Estimates for ideal, clean interfaces

We ran surrogate r2SCAN+rVV10 on a film of C2/m Nb$_6$C$_5$ (110) on P2$_1$2$_1$2 Pd$_7$Se$_4$ (010) and found that its work of separation is 3.36 J/m². When Pm-3m LaMg(110) on R-3m Bi(01-12) is calculated with surrogate r2SCAN+rVV10, the work of separation is 1.75 J/m².